Predictions of a model fitted to DFT for known or invented materials.

## melt-quenched amorphous zirconium tantalum oxide (Zr₀.₉₄Ta₀.₀₆O₂.₀₃)
ML-r²SCAN+rVV10 results
remark: a learned potential made the glass
mass per unit volume: 5.72 g cm⁻³

## melt-quenched amorphous Se-Ge-P (32 at.% Ge and 31 at.% P, balance Se)
ML-r²SCAN+rVV10 results
remark: a learned potential made the glass
mass per unit volume: 4.11 g cm⁻³

## melt-quenched amorphous Si-Sb (21 at.% Sb, balance Si)
ML-r²SCAN+rVV10 results
remark: a learned potential made the glass
mass per unit volume: 3.95 g cm⁻³

## melt-quenched amorphous magnesium tungsten boron silicon oxide (W/(Mg+W+B+Si) = 0.22, B/(Mg+W+B+Si) = 0.15, Si/(Mg+W+B+Si) = 0.05)
ML-r²SCAN+rVV10 results
remark: a learned potential made the glass
mass per unit volume: 4.33 g cm⁻³

## melt-quenched amorphous zinc silicon zirconium oxide (Si/(Zn+Si+Zr) = 0.27, Zr/(Zn+Si+Zr) = 0.06)
ML-r²SCAN+rVV10 results
remark: a learned potential made the glass
mass per unit volume: 4.51 g cm⁻³

## melt-quenched amorphous Se-Sb-Te-S (27 at.% Sb, 16 at.% Te and 4 at.% S, balance Se)
ML-r²SCAN+rVV10 results
remark: a learned potential made the glass
mass per unit volume: 5.17 g cm⁻³

## melt-quenched amorphous tungsten calcium oxide (W₀.₈₇Ca₀.₁₃O₂.₇₄)
ML-r²SCAN+rVV10 results
remark: a learned potential made the glass
mass per unit volume: 5.29 g cm⁻³

## amorphous Si53Mg47 oxynitride with 58% N
ML-r²SCAN+rVV10 results
remark: a learned potential made the glass
mass per unit volume: 2.91 g cm⁻³

## amorphous Hf93N7 oxide
ML-r²SCAN+rVV10 results
remark: a learned potential made the glass
mass per unit volume: 9.24 g cm⁻³

## melt-quenched amorphous B-Au-W (33 at.% Au and 19 at.% W, balance B)
ML-r2SCAN results
remark: a learned potential made the glass
mass per unit volume: 13.76 g cm⁻³

## amorphous Hf66Si34 oxynitride with 36% N
ML-r²SCAN+rVV10 results
remark: a learned potential made the glass
mass per unit volume: 7.62 g cm⁻³

## melt-quenched amorphous silicon zirconium calcium oxide (Zr/(Si+Zr+Ca) = 0.19, Ca/(Si+Zr+Ca) = 0.09)
ML-r²SCAN+rVV10 results
remark: a learned potential made the glass
mass per unit volume: 2.86 g cm⁻³

## melt-quenched amorphous silicon barium oxide (Si₀.₈₅Ba₀.₁₅O₁.₈₅)
ML-r²SCAN+rVV10 results
remark: a learned potential made the glass
mass per unit volume: 2.84 g cm⁻³

## amorphous As3Se85Te12
ML-r²SCAN+rVV10 results
remark: a learned potential made the glass
mass per unit volume: 4.44 g cm⁻³

## amorphous Fe84Si11Hf5
ML-r2SCAN results
remark: a learned potential made the glass
mass per unit volume: 7.88 g cm⁻³

## a-Fe-P (23 at.% P, balance Fe)
ML-r2SCAN results
remark: a learned potential made the glass
mass per unit volume: 7.07 g cm⁻³